Estimated by a model fitted to DFT

With ML-HSE06, we obtain for C_i–Ba_Zr in baddeleyite (ZrO2) an association energy for neutral pair from neutral constituents (isolated defects minus complex) of 4.06 eV.

With ML-predicted HSE06, we obtain for Ca on Y's site next to In on Y's site in cubic Y2O3 (space group Ia-3) (remark: shallow levels aren't counted) a (3-/2-) defect level below the bottom of the conduction band of 0.13 eV.

With surrogate r²SCAN, we obtain for Pt_i migration in rock-salt MgO (+2 charge state) a migration barrier of 1.2 eV.

With estimated HSE06, we obtain for Na_i–Na_i in c-Si an association energy for neutral pair from neutral constituents (isolated defects minus complex) of -0.03 eV.

Calculations on Na_C–As_C in 4H-SiC with ML-HSE06 (remark: shallow levels aren't counted) yield a (0/+) defect level above the top of the valence band of 1.21 eV.

With surrogate r²SCAN, we obtain for Mo_i migration in zinc-blende InP (+1 charge state) a migration barrier of 1.03 eV.

With estimated r²SCAN, we obtain for interstitial vanadium diffusion in zircon-type ZrSiO4 (+3 charge state) a migration barrier of 0.63 eV.

Calculations on Si_Zr–Sc_Hf in HfZrO4 (space group Pc, No. 7) (ordered alloy) with ML-estimated HSE06 yield an association energy for Sc_Hf^{-} + Si_Zr^{2-} → (Sc_Hf-Si_Zr)^{3-} (isolated defects minus complex) of -0.13 eV.

With estimated HSE06, we obtain for Ge on B's site next to W on B's site in cubic BAs (space group F-43m) (remark: shallow levels aren't counted) a (+/2+) defect level above the top of the valence band of 0.98 eV.

Calculations on Na_i–As_O in beta-Ga2O3 (space group C2/m, No. 12) with ML-estimated HSE06 yield an association energy for As_O^{0} + Na_i^{+} → (As_O-Na_i)^{+} (isolated defects minus complex) of 0.15 eV.

Calculations on Na_B–Be_B in zinc-blende BN with ML-HSE06 (remark: shallow levels aren't counted) yield a (-/0) defect level above the top of the valence band of 0.99 eV.

With ML-HSE06, we obtain for a complex of the vanadium interstitial and the Na interstitial in hexagonal GaN (remark: shallow levels aren't counted) a (+/2+) defect level above the top of the valence band of 2.43 eV.

With ML-estimated HSE06, we obtain for Be_Zn–As_Zn in InGaZnO4 (space group P2/m, No. 10) (ordered alloy) an association energy for As_Zn^{2+} + Be_Zn^{0} → (As_Zn-Be_Zn)^{2+} (isolated defects minus complex) of 0.2 eV.

With ML-HSE06, we obtain for V_Si–In_Si in Si2N2O (space group Cmc21, No. 36) (remark: shallow levels aren't counted) a (3-/2-) defect level above the top of the valence band of 3.31 eV.

Calculations on Ta on Al's site next to interstitial N in wurtzite AlN (space group P63mc) with estimated HSE06 yield an association energy for Ta_Al^{2+} + N_i^{-} → (Ta_Al-N_i)^{+} (isolated defects minus complex) of 2.47 eV.

With surrogate HSE06, we obtain for Li_i–Zn_C in cubic diamond (C) an association energy for Zn_C^{0} + Li_i^{+} → (Zn_C-Li_i)^{+} (isolated defects minus complex) of 2.15 eV.